Surrogate-model predictions

formula & space group & case & theory & result \\
\hline
diamond (C) & - & Ti_C-Cu_i pair & ML-predicted HSE06 & fixed-charge binding energy (q = +1) 0.79 eV \\
zinc-blende GaAs & F-43m & Sn on the Ga sublattice and Ta substituting for Ga on neighbouring sites & surrogate HSE06 & binding energy (positive if they attract) (between neutral defects) 0.09 eV \\
zinc-blende SiGe & F-43m & Sn_Ge-O_i complex, an ordered alloy & surrogate HSE06 & energy gain upon Sn_Ge(0) + O_i(0) → Sn_Ge–O_i(0) 0.02 eV \\
rutile SnO2 & P42/mnm & Ti occupying one Sn site and the F-on-O substitution on neighbouring sites & estimated HSE06 & binding energy at E_F = the conduction band's bottom 0.26 eV \\
bulk 2H-WSe2 & - & first-neighbour pair formed by the Cr_i defect and the I_Se substitutional defect & surrogate HSE06 & binding energy of the complex formed via I_Se(+1) + Cr_i(0) → I_Se–Cr_i(+1) 0.07 eV \\
theta-Al2O3 & C2/m & first-neighbour pair formed by La substituting for Al and substitutional Zn on the Al site & estimated HSE06 & complex binding energy for total charge +1 0.61 eV \\
4H-SiC & P6$_3$mc & defect pair of a vanadium interstitial and a C interstitial & ML-estimated HSE06 & association energy (Fermi level at the conduction band minimum, energy released on pairing) 2.68 eV \\
ZnO (zinc oxide) & - & vanadium at an interstitial site paired with N substituting for O & estimated HSE & pairing energy (N_O^{0} + vanadium_i^{+2} -> (N_O–vanadium_i)^{+2}, positive means attraction) 2.09 eV \\